{"formula": "Li8Be7CdN8", "sg": "No. 129", "xc": "ML-DFT-r2SCAN", "remark": "without LO-TO splitting", "highest zone-center phonon frequency [cm⁻¹]": 968}
{"formula": "amorphous SiO2/HfO2 with an oxide layer of 75% In and 25% Pa", "xc": "ML-DFT-r2SCAN", "remark": "a learned potential made the glass; this method failed a lab check; the HfO2 is largely crystalline", "threshold shift [V]": -0.12}
{"formula": "non-crystalline Ga0.08Te0.17Se0.08S0.67", "xc": "ML-r2SCAN+D3", "remark": "a learned potential made the glass", "formation energy [eV/atom]": 0.0}
{"formula": "SiC(10−10) (4H structure) covered by Co(0001)", "xc": "ML-r2SCAN+rVV10", "remark": "this method failed a lab check", "work of separation [J/m²]": 3.3}